{"formula": "hexagonal SmCo3B2", "sg": "P6/mmm", "xc": "ML-DFT-r2SCAN", "intensity reflection coefficient at 633 nm [%]": 55.4}
{"formula": "ScPt2GeSb", "sg": "P21/m", "xc": "ML-DFT-r2SCAN", "intensity reflection coefficient at 633 nm [%]": 50.4}
{"formula": "orthorhombic InGa4Fe2Ge4", "sg": "Fmm2", "xc": "ML-DFT-r2SCAN", "intensity reflection coefficient at 633 nm [%]": 61.6}
{"formula": "cubic Ca3PbAs", "sg": "Pm-3m", "xc": "ML-r2SCAN+rVV10", "intensity reflection coefficient at 633 nm [%]": 25.0}